Estimates from a network trained on simulations

crystal & space group & theory & resistivity ρ at 300 K [μΩ cm] \\
\hline
ZrTi2PdRh2 & Pmn21 & ML-PBEsol with spin–orbit coupling & 70 \\